Estimated by a model fitted to DFT

{"compound": "zinc-blende InP", "system": "nearest-neighbor pair of a vacant phosphorus site and a nitrogen atom occupying a phosphorus site", "method": "surrogate HSE06", "binding energy with pair and constituents neutral [eV]": 0.19}
{"compound": "alpha-SnO", "system": "C interstitial adjacent to the Ba-on-Sn substitution", "method": "surrogate HSE06", "binding energy with pair and constituents neutral [eV]": 0.28}
{"compound": "wurtzite ZnO", "system": "nearest-neighbor pair of an extra, interstitial Zn atom and a Zn interstitial", "method": "ML-HSE06", "binding energy (positive if they attract) (Zn_i(+2) + Zn_i(+2) → Zn_i–Zn_i(+4)) [eV]": -1.61}
{"compound": "BeO", "space_group": "P63mc", "system": "Se migration by the vacancy mechanism, wurtzite, on O's site, paired with a vacancy of O, charge +2", "method": "ML-r2SCAN", "migration energy [eV]": 3.22}
{"compound": "C", "space_group": "Fd-3m", "system": "substitutional Ge on the C site next to an extra N atom between lattice sites", "method": "ML-HSE06", "remark": "shallow levels aren't counted", "thermodynamic charge transition level (0/-1) from the valence band [eV]": 3.16}
{"compound": "c-Si", "system": "complex of the La-on-Si substitution and a single Sn atom replacing Si at nearest-neighbour separation", "method": "ML-estimated HSE06", "binding energy associated with La_Si(0) + Sn_Si(0) → La_Si–Sn_Si(0) [eV]": 0.17}
{"compound": "hcp Ru", "system": "Sc_Ru-V_Ru pair", "method": "estimated r2SCAN", "hopping barrier for long-range diffusion [eV]": 2.44}
{"compound": "4H-carborundum", "system": "defect pair of an indium-on-silicon substitution and a vanadium-on-silicon substitution", "method": "estimated HSE06 hybrid DFT", "binding energy (positive if they attract) (In_Si(-1) + vanadium_Si(0) → In_Si–vanadium_Si(-1)) [eV]": 0.19}
{"compound": "m-HfO2", "system": "Li on Hf's site next to Na on Hf's site", "method": "estimated HSE06", "remark": "shallow levels aren't counted", "0/-1 ionization level above the VBM [eV]": 0.94}
{"compound": "ZnTe", "space_group": "F-43m", "system": "Cd substituting for Zn next to substitutional Ga on the Zn site", "method": "ML-estimated HSE06", "binding energy (positive if they attract) (Cd_Zn(0) + Ga_Zn(+1) → Cd_Zn–Ga_Zn(+1)) [eV]": 0.1}
{"compound": "Cu2O", "system": "C interstitial with charge -2, cuprite", "method": "surrogate r2SCAN", "migration barrier [eV]": 1.14}
{"compound": "monoclinic ZrO2", "system": "complex of substitutional arsenic on the oxygen sublattice and phosphorus substituting for zirconium", "method": "ML-HSE06", "pair binding energy (As_O(+7) + P_Zr(+1) → As_O–P_Zr(+8)) [eV]": 0.75}